Surrogate-model predictions

When a film of hexagonal Sc5Si3 (10-10) on cubic ZnAl2O4 (110) is calculated with estimated r²SCAN+rVV10 (remark: this method failed a lab check: work of separation), the separation work is 2.48 J m⁻².

We ran estimated r²SCAN+rVV10 on a film of B2 NdZn (110) on B2 SmRh (110) and found that its separation work is 2.31 J m⁻².

We ran estimated r²SCAN+rVV10 on a film of rutile-type IrO2 (101) on tetragonal Nb5Se4 (110) and found that its separation work is 2.3 J m⁻².

When Pnma NdRhO3(100) on F-43m InAs(110) is calculated with estimated r²SCAN+rVV10, the separation work is 1.29 J m⁻².

When a film of antifluorite K2Te (110) on cubic InSb (110) is calculated with estimated r²SCAN+rVV10, the separation work is 0.39 J m⁻².

We ran estimated r²SCAN+rVV10 on a film of trigonal Co2AlSi2 (0001) on monoclinic Gd3BiO3 (20-1) (remark: this method failed a lab check: work of separation) and found that its separation work is 2.12 J m⁻².

When a film of TiSi2 (111) (Fddd) on orthorhombic GdScO3 (001) is calculated with estimated r²SCAN+rVV10 (remark: this method failed a lab check: work of separation), the separation work is 1.44 J m⁻².

When Ru (0001) deposited on V-terminated V3Si (111) (A15 type) is calculated with estimated r²SCAN+rVV10 (remark: this method has passed no lab check, and failed one on pairs that react), the ideal work of separation (W_sep) is 5.18 J m⁻².

We ran estimated r²SCAN+rVV10 on a film of body-centered cubic Mo (100) on SiO2 (001) (P41212) (remark: this method failed a lab check: work of separation) and found that its separation work is 2.47 J m⁻².

We ran estimated r²SCAN+rVV10 on a film of CrVO4-type InVO4 (010) on cubic GaAs (110) and found that its separation work is 1.22 J m⁻².

We ran estimated r²SCAN+rVV10 on a film of chalcopyrite MgGeP2 (001) on cubic IrP3 (100) and found that its separation work is 2.12 J m⁻².

When a film of rhombohedral NiS (11-20) on hexagonal Mo2GaC (10-12) is calculated with estimated r²SCAN+rVV10, the separation work is 2.03 J m⁻².

We ran estimated r²SCAN+rVV10 on a film of cubic K2SiF6 (111) on hexagonal MoTe2 (0001) and found that its separation work is 0.19 J m⁻².

We ran estimated r²SCAN+rVV10 on a film of hexagonal Ta3AlC2 (0001) on B2 PrCd (100) and found that its separation work is 2.97 J m⁻².

We ran estimated r²SCAN+rVV10 on Fm-3m PtIn2(110) on Pnnm CaCl2(110) (remark: this method failed a lab check: work of separation) and found that its separation work is 0.35 J m⁻².

When a film of hexagonal WN (0001) on tetragonal ZrS (001) is calculated with estimated r²SCAN+rVV10, the separation work is 3.24 J m⁻².

When a film of cubic PbTiO3 (110) on rhombohedral RbIO3 (11-20) is calculated with estimated r²SCAN+rVV10, the separation work is 0.88 J m⁻².

We ran estimated r²SCAN+rVV10 on a film of TaN (10-11) (P-6m2) on tetragonal SrGa4 (101) and found that its separation work is 2.9 J m⁻².

We ran estimated r²SCAN+rVV10 on a film of monoclinic Nb2Se3 (10-1) on cubic CoSi (110) and found that its separation work is 0.69 J m⁻².

We ran estimated r²SCAN+rVV10 on a film of cubic Ir (110) on tetragonal AlInP2 (112) [zincblende (110)] (remark: this method failed a lab check: work of separation) and found that its separation work is 3.26 J m⁻².

We ran estimated r²SCAN+rVV10 on a film of cubic VFeSb (110) on rhombohedral Al2O3 (0001) and found that its separation work is 1.1 J m⁻².

We ran estimated r²SCAN+rVV10 on a film of tetragonal CdZnTe2 (100) [zincblende (110)] on rutile-type CoF2 (100) and found that its separation work is 0.56 J m⁻².

When a film of CsCl-type TiRe (100) on NaCl-type InTe (100) is calculated with estimated r²SCAN+rVV10, the separation work is 2.86 J m⁻².

We ran estimated r²SCAN+rVV10 on a film of ζ-Fe2N-type W2C (010) on hexagonal YSi2 (10-11) and found that its separation work is 3.59 J m⁻².

When a film of zircon-type YVO4 (110) on orthorhombic InS (101) is calculated with estimated r²SCAN+rVV10, the separation work is 0.71 J m⁻².

When a film of tetragonal BaNb4O6 (001) on palmierite-type Ba3V2O8 (0001) is calculated with estimated r²SCAN+rVV10 (remark: this method failed a lab check: work of separation), the separation work is 0.82 J m⁻².

We ran estimated r²SCAN+rVV10 on Cr(110) on Ta2Si(112) (CuAl2 structure) (remark: this method has passed no lab check, and failed one on pairs that react) and found that its ideal work of separation (W_sep) is 4.09 J m⁻².

We ran estimated r²SCAN+rVV10 on P42/mnm CrO2(110) on Im-3m V(110) and found that its separation work is 4.41 J m⁻².

We ran estimated r²SCAN+rVV10 on a film of cubic YSe (100) on B1 LiF (100) (remark: this method failed a lab check: work of separation) and found that its separation work is 0.45 J m⁻².

We ran estimated r²SCAN+rVV10 on a film of antifluorite K2Te (110) on orthorhombic LaYO3 (100) and found that its separation work is 0.86 J m⁻².

We ran estimated r²SCAN+rVV10 on a film of eulytine-type Bi4Ge3O12 (110) on cubic Ge (111) and found that its separation work is 1.37 J m⁻².

When Pnnm RuAs2(101) on P-4m2 CdZnTe2(001) [zincblende (100)] is calculated with estimated r²SCAN+rVV10, the separation work is 1.15 J m⁻².